Surrogate-model predictions

Formula & Theory & Remark & Work of separation W$_{sep}$ [J m-2] \\
\hline
Cu$_{6}$Sn$_{5}$ (100)/MgCu$_{2}$ (110) interface & surrogate r2SCAN+rVV10 & - & 2.45 \\
NbB (111)/SrTa$_{2}$O$_{6}$ (100) interface & surrogate r2SCAN+rVV10 & this method failed a lab check: work of separation & 1.5 \\
YNi$_{2}$ (110)/Fe$_{3}$C (010) interface & surrogate r2SCAN+rVV10 & - & 4.02 \\
V (110) in contact with MnP-type NiSi (111) & surrogate r2SCAN+rVV10 & this method has passed no lab check, and failed one on pairs that react & 4.56 \\
Ra (110)/LuRh$_{2}$ (110) interface & surrogate r2SCAN+rVV10 & - & 2.1 \\
Cu (111)/IrGe (011) interface & surrogate r2SCAN+rVV10 & - & 2.81 \\
Ba$_{2}$HfS$_{4}$ (001)/BeF$_{2}$ (01$\bar{1}$1) interface & surrogate r2SCAN+rVV10 & - & 0.62 \\
Au$_{2}$O$_{3}$ (100)/Ca$_{2}$AsI (0001) interface & surrogate r2SCAN+rVV10 & - & 0.35 \\
CsS (101)/NaO (10$\bar{1}$0) interface & surrogate r2SCAN+rVV10 & - & 0.78 \\
CuAl (001)/LaScO$_{3}$ (001) interface & surrogate r2SCAN+rVV10 & this method failed a lab check: work of separation & 1.61 \\
P4/mmm BaNb4O6(001) on P4mm PbTiO3(210) & surrogate r2SCAN+rVV10 & this method failed a lab check: work of separation & 1.72 \\
Ta$_{2}$C (10$\bar{1}$0)/RuO$_{2}$ (100) interface & surrogate r2SCAN+rVV10 & - & 5.96 \\